Estimates, from a fitted model

Columns: ML-estimated band-gap energy [eV]; ML-estimated ion-clamped dielectric constant; ML-estimated enthalpy of formation [eV/atom]
Sr2Mn2Se2.82Au0.18S15 is 1.9, 5.8, -0.63
AgNdO2 is 3.4, 4.44, -2.37
Cs2Ga2O5 is 4.1, 2.99, -1.90
KPrSiSe4 is 2.7, 5.4, -1.45
Eu2GeO4 is 2.3, 3.76, -2.87
GaP0.56Sb0.44 is 1.5, 11.4, -0.37
CsSbS1Se1 is 2.0, 5.6, -0.78
HgSnN2 is 0.9, 8.0, 0.24
Cr2PtO8 is 1.3, 5.9, -1.27
Cu0.5GePb1.75S3.6O0.4 is 1.6, 7.8, -0.57
K6Ta3.51Nb0.49Se22 is 1.6, 6.2, -0.84
potassium thioarsenite is 3.0, 3.56, -1.12
Rb2Cu(SeO3)2 is 2.8, 3.05, -1.35
TlAu0.1Cu0.9S2 is 1.1, 9.8, -0.25
RbPbCO3F is 4.3, 3.17, -1.88
Pr0.7Ce1.3O3 is 2.3, 4.17, -3.77
KTi2Br7 is 2.1, 3.46, -1.59
SiC0.8N0.2 is 3.3, 6.2, -0.50
K3Nb2SbSe11 is 1.5, 6.5, -0.80
Cu1.968Ag0.082Mn0.98Sn0.99Se4 is 1.2, 9.5, -0.45
La3CBr5 is 1.0, 6.0, -1.93
La3YFeSb2S10 is 0.9, 7.7, -1.60
ZnSbAgSe4 is 1.2, 8.7, -0.35
RbK2AuO2 is 2.3, 3.18, -1.20